Learned estimates of DFT results for known or invented materials (not calculations)

monoclinic TcSn₁₆Zr₇O₄₇F in Cm, No. 8 / ML-r²SCAN / E_f: -2.34 eV per atom